tetragonal La6PdBa (I4/mmm) by ML-r2SCAN meta-GGA → visible transmittance T_vis at a film thickness of 10 nm 25.0 %
monoclinic Ba6Co2Au (C2/m) by ML-r2SCAN meta-GGA → visible transmittance T_vis at a film thickness of 10 nm 39.8 %
Pd6SiSb2 (P-62m) by ML-r2SCAN meta-GGA → visible transmittance T_vis at a film thickness of 10 nm 20.9 %
monoclinic ScTi2NbBi4 (P2/m) by ML-r2SCAN meta-GGA → visible transmittance T_vis at a film thickness of 10 nm 24.6 %
Ca2MgRh4Bi3 (P-42m) by ML-r2SCAN meta-GGA → visible transmittance T_vis at a film thickness of 10 nm 31.9 %
ZrNiAg (P4/nmm) by ML-r2SCAN meta-GGA → visible transmittance T_vis at a film thickness of 10 nm 19.3 %
orthorhombic CaLiPt2B (Ama2) by ML-r2SCAN meta-GGA → visible transmittance T_vis at a film thickness of 10 nm 32.5 %
tetragonal NpNi2Ge2 (I4/mmm) by ML-r2SCAN meta-GGA → visible transmittance T_vis at a film thickness of 10 nm 37.5 %
Ca2Mg5Zn4 (P-62m) by ML-r2SCAN meta-GGA → visible transmittance T_vis at a film thickness of 10 nm 32.5 %
Hf7Be3Bi3PAu5 (Cmmm) by ML-r2SCAN+rVV10 → visible transmittance T_vis at a film thickness of 10 nm 23.9 %
Ta2TiPt9 (P4/mmm) by ML-r2SCAN meta-GGA → visible transmittance T_vis at a film thickness of 10 nm 12.1 %
triclinic Ti7Nb(CO3)16 (P-1) by ML-r2SCAN meta-GGA → visible transmittance T_vis at a film thickness of 10 nm 96 %
Pt2Bi (C2/m) by ML-r2SCAN meta-GGA → visible transmittance T_vis at a film thickness of 10 nm 19.2 %
tetragonal Sr2Mg4AuRe3 (P-4m2) by ML-r2SCAN meta-GGA → visible transmittance T_vis at a film thickness of 10 nm 24.3 %
orthorhombic Zn2Rh2CuGe3 (Amm2) by ML-r2SCAN meta-GGA → visible transmittance T_vis at a film thickness of 10 nm 24.9 %
RhPd3V2 (P4/mmm) by ML-r2SCAN meta-GGA → visible transmittance T_vis at a film thickness of 10 nm 14.8 %
triclinic Sc2Cd2Ga5SnSb2 (P1) by ML-r2SCAN meta-GGA → visible transmittance T_vis at a film thickness of 10 nm 13.8 %
tetragonal ScTiPt (P4/nmm) by ML-r2SCAN meta-GGA → visible transmittance T_vis at a film thickness of 10 nm 26.6 %
orthorhombic ScAl10Ga2 (Fmmm) by ML-r2SCAN meta-GGA → visible transmittance T_vis at a film thickness of 10 nm 9.1 %
Zr2SiAsSe2 (Imm2) by ML-r2SCAN+rVV10 → visible transmittance T_vis at a film thickness of 10 nm 29.0 %
Sc2YCu4Ge4 (Immm) by ML-r2SCAN meta-GGA → visible transmittance T_vis at a film thickness of 10 nm 22.3 %
ScCu5Ga6 (Cmmm) by ML-r2SCAN meta-GGA → visible transmittance T_vis at a film thickness of 10 nm 15.6 %
tetragonal ScPd2Cu (P4/mmm) by ML-r2SCAN meta-GGA → visible transmittance T_vis at a film thickness of 10 nm 13.3 %
tetragonal ZrYAg (P4/nmm) by ML-r2SCAN meta-GGA → visible transmittance T_vis at a film thickness of 10 nm 23.6 %
tetragonal Fe2MnAu (I4/mmm) by ML-r2SCAN meta-GGA → visible transmittance T_vis at a film thickness of 10 nm 24.2 %
orthorhombic PtW3 (Pmmn) by ML-r2SCAN meta-GGA → visible transmittance T_vis at a film thickness of 10 nm 15.6 %
Hg2OsF5 (I4/mmm) by ML-r2SCAN+rVV10 → visible transmittance T_vis at a film thickness of 10 nm 91 %
monoclinic Y4PtPSe2 (P2/m) by ML-r2SCAN meta-GGA → visible transmittance T_vis at a film thickness of 10 nm 60.8 %
trigonal Hf3LuCN (P-3m1) by ML-r2SCAN meta-GGA → visible transmittance T_vis at a film thickness of 10 nm 37.1 %
orthorhombic Sc4PS2 (Cmcm) by ML-r2SCAN meta-GGA → visible transmittance T_vis at a film thickness of 10 nm 44.7 %
monoclinic Rh2Ga9 (Pc) by ML-r2SCAN meta-GGA → visible transmittance T_vis at a film thickness of 10 nm 12.0 %
BaMg2Pd (P4/nmm) by ML-r2SCAN meta-GGA → visible transmittance T_vis at a film thickness of 10 nm 40.7 %